{"formula": "Na9LaCd2Mo2O14", "sg": "P-1", "xc": "ML-r2SCAN+rVV10, without spin-orbit coupling, over all directions", "electron effective mass m* [mₑ]": 2.9}